Mg2SbN3 (Cmc21) | ML-HSE06 | static dielectric constant: 8.8